Crystal; Theory; Remark; Result
ZnGa₂Se₄(100) on monoclinic HfO₂(11-1); ML-r2SCAN+rVV10 with HSE06 band edges; -; valence-band offset (ZnGa₂Se₄ minus HfO₂) 1.42 eV
Cu(111) on Sr-ended SrMoO3(001) (cubic perovskite structure); ML-r2SCAN+rVV10; this method failed a lab check; W_sep 1.27 J/m2
Y₃Au₂/SiGe(110); ML-r2SCAN with HSE06 band edges; this method failed a lab check; barrier height ΦBn 0.58 eV
LaZn₅/AlN(000-1); ML-r2SCAN with HSE06 band edges; this method failed a lab check; barrier height ΦBn 2.91 eV